Surrogate-model predictions

[ML-estimated r2SCAN+rVV10] HfRu (100) on a CuInSe2 (110) substrate (remark: this method failed a lab check: work of separation): work of separation = 2.56 J/m²
[ML-estimated r2SCAN+rVV10] Ni (110) on a Na3P (10-10) substrate (remark: this method failed a lab check: work of separation): work of separation = 1.8 J/m²
[ML-estimated r2SCAN+rVV10] Rh(111) on V2C(111) (ζ-Fe2N structure) (remark: this method has passed no lab check, and failed one on pairs that react): work of separation = 4.67 J/m²
[ML-estimated r2SCAN+rVV10] Ag (111) on a cubic GeTe (100) substrate (remark: this method failed a lab check: work of separation): work of separation = 1.11 J/m²
[ML-estimated r2SCAN+rVV10] Pm-3m YPt3(110) on I-42d CuGaSe2(110) (remark: this method failed a lab check: work of separation): work of separation = 2.14 J/m²
[ML-estimated r2SCAN+rVV10] YPt3 (111) on a Ba3Nb2O8 (0001) substrate (remark: this method failed a lab check: work of separation): work of separation = 1.26 J/m²
[ML-estimated r2SCAN+rVV10] Fm-3m Pt(100) on Pm-3m ScPd3(100): work of separation = 5.47 J/m²
[ML-estimated r2SCAN+rVV10] TiC (100) on a K2S (111) substrate (remark: this method failed a lab check: work of separation): work of separation = 0.31 J/m²
[ML-estimated r2SCAN+rVV10] TaN (11-20) (P-62m) on a Ca2AsI (10-14) substrate (remark: this method failed a lab check: work of separation): work of separation = 0.99 J/m²
[ML-estimated r2SCAN+rVV10] I4/mmm In(101) on Fm-3m Co(111): work of separation = 2.39 J/m²
[ML-estimated r2SCAN+rVV10] PtSi (100) on a Cu2SnTe3 (010) substrate: work of separation = 1.29 J/m²
[ML-estimated r2SCAN+rVV10] Bi(0001) on GaPO4(01−12) (berlinite structure) (remark: this method failed a lab check: a work of adhesion's change between two substrates): work of separation = 0.27 J/m²
[ML-estimated r2SCAN+rVV10] BiScO3 (010) on an InGaP2 (112) [zincblende (110)] substrate: work of separation = 1.1 J/m²
[ML-estimated r2SCAN+rVV10] R-3m HgIn(01-12) on P21/c MoO2(10-1): work of separation = 0.9 J/m²
[ML-estimated r2SCAN+rVV10] Sn (101) on a NiS (11-20) substrate: work of separation = 1.15 J/m²
[ML-estimated r2SCAN+rVV10] Ru (10-10) on a TiO2 (110) (P42/mnm) substrate (remark: this method failed a lab check: work of separation): work of separation = 1.44 J/m²
[ML-estimated r2SCAN+rVV10] I4/mcm CoSn2(101) on P63/mmc Ta4AlC3(0001): work of separation = 3.18 J/m²
[ML-estimated r2SCAN+rVV10] PtCoO2 (01-12) on a PbS (100) substrate (remark: this method failed a lab check: work of separation): work of separation = 1 J/m²
[ML-estimated r2SCAN+rVV10] Ag2GeO3 (001) on a GaBO3 (10-14) substrate: work of separation = 1.24 J/m²
[ML-estimated r2SCAN+rVV10] Nb3Au (100) on a Rb2TeCl6 (100) substrate (remark: this method failed a lab check: work of separation): work of separation = 1.61 J/m²
[ML-estimated r2SCAN+rVV10] Mo2GaC (0001) on a tetragonal ZrO2 (001) substrate (remark: this method failed a lab check: work of separation): work of separation = 2.39 J/m²
[ML-estimated r2SCAN+rVV10] I4/mmm In(110) on I41/a CaWO4(001) (remark: this method failed a lab check: work of separation): work of separation = 0.36 J/m²
[ML-estimated r2SCAN+rVV10] IrAs3 (110) on a Sc2Te3 (001) substrate: work of separation = 1.28 J/m²
[ML-estimated r2SCAN+rVV10] Ta3AlC2 (0001) on an YIr2 (111) substrate: work of separation = 4.55 J/m²